Machine-learning estimates, not calculations

Compound	Functional	Remark	Work of separation [J/m²]
cubic PrB₆ (111) on rhombohedral B₆P (0001)	ML-r2SCAN+rVV10	this method failed a lab check: work of separation	3